Machine-learning estimates, not calculations

At the surrogate HSE06 level, As at a Zn site next to a Hf atom occupying a Zn site in ZnTe [F-43m] (remark: shallow levels aren't counted) shows a +1/-1 charge-state transition energy above the VBM of 1.72 eV. According to estimated HSE06, F on Si's site next to Zn on Si's site in silicon (remark: shallow levels aren't counted) has a transition level below conduction band (+1/0) of 0.34 eV.